Surrogate-model predictions

ZnTe (110) on MgF2 (110) / ML-r2SCAN+rVV10 / work of separation (WoS): 0.22 J/m^2
KI (100) on CaO2 (001) / ML-r2SCAN+rVV10 / work of separation (WoS): 0.26 J/m^2
Nb3S4 (10-10) on TbMg (110) / ML-r2SCAN+rVV10 / work of separation (WoS): 2.16 J/m^2
P6/mmm LaCu2(0001) on Fm-3m Na2Te(111) / ML-r2SCAN+rVV10 (remark: this method failed a lab check: work of separation) / work of separation (WoS): 0.6 J/m^2